ML-r²SCAN+rVV10 predicts that tetragonal TaMoN(001)/trigonal ZrSe2(0001) has a minimum atom–atom distance between film and substrate of 2.80 Å. ML-r2SCAN gives SrSi6O8 in Imm2, no. 44 a Fröhlich coupling constant α for holes of 4.6.